Learned estimates of DFT results

According to ML-r2SCAN, tetragonal NbTa5W2 (No. 139) has a longitudinal sound speed of 4.31 km/s.
At the ML-r2SCAN+rVV10 level, orthorhombic Rb2AuSbS4 (No. 57) shows a longitudinal sound speed of 2.69 km/s.